crystal; symmetry; theory; ΔH_f [eV per atom]
W7Ta3Hf13N24; No. 12; ML-r2SCAN; -1.35